CaAl2O4 (Ama2), (111) slab / ML-r2SCAN+rVV10 / surface energy σ 1.6 J m-2
Sc2PbKAs2S2 (R-3m), (0001) surface / ML-r2SCAN meta-GGA / surface energy σ 0.4 J m-2
K5InSe4 (Pmn21) / ML-r2SCAN+rVV10 / formation enthalpy -1.3 eV/atom
Ni4Sb5As (Amm2) / ML-DFT (PBEsol) / formation enthalpy -0.2 eV/atom
LiAu3S2 (Ima2) / ML-r2SCAN meta-GGA / predicted band gap 1.6 eV
Er8AgTe6Pd2 (Cmmm) / ML-HSE06 hybrid DFT (remark: 4f levels left out) / predicted band gap 0.0 eV
Sr2SnGe (Amm2) / ML-r2SCAN meta-GGA / predicted band gap 0.0 eV
a-SiN:H (44 at.% Si, 19 at.% N and 37 at.% H, mass density 2.027 g cm⁻³) / ML-r2SCAN+rVV10 (remark: a learned potential made the glass) / elastic modulus (E) 73 GPa